Surrogate-model predictions

ML-r2SCAN+rVV10 gives the Y2BiO2(103) [I4/mmm]/TaN(10-10) [P-6m2] interface a work of separation (WoS) of 1.33 J m-2.
ML-r2SCAN+rVV10 predicts that Zn(0001) in contact with Sr-terminated SrHfO3(101) (remark: this method failed a lab check: a work of adhesion's change between two substrates) has an interfacial cleavage energy of 0.91 J m-2.